Machine-learning estimates, not calculations

## CrB-type TaB(010) on a TiSi₂(021) [Cmcm] substrate
estimated r2SCAN+rVV10 results
work of separation W_sep: 4.38 J/m2

## α-W(100) on a tetragonal SrGa₄(101) substrate
estimated r2SCAN+rVV10 results
work of separation W_sep: 3.81 J/m2

## cubic Laves phase ZrW₂(111) on a cubic Li₂Te(111) substrate
estimated r2SCAN+rVV10 results
remark: this method failed a lab check: work of separation
work of separation W_sep: 1.39 J/m2

## Pb(111)/LaPO₄(001)
estimated r2SCAN+rVV10 results
remark: this method failed a lab check: a work of adhesion's change between two substrates
work of separation W_sep: 0.4 J/m2

## tetragonal YB₄(100) on a rhombohedral BaSiF₆(10-10) substrate
estimated r2SCAN+rVV10 results
remark: this method failed a lab check: work of separation
work of separation W_sep: 0.63 J/m2

## P-3m1 Ta2C(01-11) on Cmcm SnSe(010)
estimated r2SCAN+rVV10 results
remark: this method failed a lab check: work of separation
work of separation W_sep: 1.67 J/m2

## orthorhombic PtGe₂(101) on an antifluorite Na₂O(111) substrate
estimated r2SCAN+rVV10 results
remark: this method failed a lab check: work of separation
work of separation W_sep: 0.82 J/m2

## L12 TmIn₃(110) on a tetragonal Sn(100) substrate
estimated r2SCAN+rVV10 results
work of separation W_sep: 1.45 J/m2

## Sr(111) on BN(0001) (layered boron nitride structure)
estimated r2SCAN+rVV10 results
remark: this method failed its lab check
work of separation W_sep: 0.26 J/m2

## Zr(0001)/Li₂O(111)
estimated r2SCAN+rVV10 results
remark: this method failed a lab check: a work of adhesion's change between two substrates
work of separation W_sep: 0.89 J/m2

## orthorhombic TaVO₅(100) on a trigonal Hf₂N₂S(01-11) substrate
estimated r2SCAN+rVV10 results
work of separation W_sep: 0.61 J/m2

## fluorite-type PtIn₂(111) on an orthorhombic ZrTe₅(010) substrate
estimated r2SCAN+rVV10 results
work of separation W_sep: 0.52 J/m2

## Pm-3m TbHg(110) on P6/mmm ZrB2(10-11)
estimated r2SCAN+rVV10 results
work of separation W_sep: 2.59 J/m2

## TiSi₂(010) [Fddd] on a tetragonal Co₂B(110) substrate
estimated r2SCAN+rVV10 results
work of separation W_sep: 4.6 J/m2

## orthorhombic ZrGe₂(010) on a cubic HfRu(100) substrate
estimated r2SCAN+rVV10 results
work of separation W_sep: 4.24 J/m2

## Cmcm ZrSi(001) on Pm-3m HfIr3(100)
estimated r2SCAN+rVV10 results
work of separation W_sep: 5.3 J/m2

## orthorhombic PtGe(001) on a hexagonal Dy(10-10) substrate
estimated r2SCAN+rVV10 results
work of separation W_sep: 3.66 J/m2

## monoclinic MoO₂(10-1) on a CsCl-type HoRh(110) substrate
estimated r2SCAN+rVV10 results
work of separation W_sep: 2.78 J/m2

## Fm-3m YSb(100) on Pm-3m Mg3NF3(100)
estimated r2SCAN+rVV10 results
remark: this method failed a lab check: work of separation
work of separation W_sep: 1.3 J/m2

## rhombohedral Pd₂₀Te₇(11-20) on a rhombohedral Ni₃S₂(21-31) substrate
estimated r2SCAN+rVV10 results
work of separation W_sep: 1.44 J/m2

## fcc Cu(110) on an orthorhombic CuSe₂(001) substrate
estimated r2SCAN+rVV10 results
work of separation W_sep: 2.16 J/m2

## bct In(101) on an orthorhombic KAs(010) substrate
estimated r2SCAN+rVV10 results
remark: this method failed a lab check: work of separation
work of separation W_sep: 0.37 J/m2

## orthorhombic Pb₃O₄(110) on a hexagonal CdS(10-10) substrate
estimated r2SCAN+rVV10 results
work of separation W_sep: 0.43 J/m2

## cubic ZrMo₂(110) on a tetragonal TiAl(110) substrate
estimated r2SCAN+rVV10 results
work of separation W_sep: 3.65 J/m2